Surrogate-model predictions for known or invented materials (not calculations).

[ML-hybrid DFT (HSE06)] SiIrO4 [Cmmm, No. 65]: estimated bandgap energy = 0.72 eV